Surrogate-model predictions

Crystal  Case  Method  Binding energy Eb (P_O^+3 + Sn_Hf^0 → (P_O-Sn_Hf)^+3, positive means attraction) [eV]
m-hafnium dioxide  (P_O + Sn_Hf) complex  surrogate hybrid DFT (HSE06)  0.87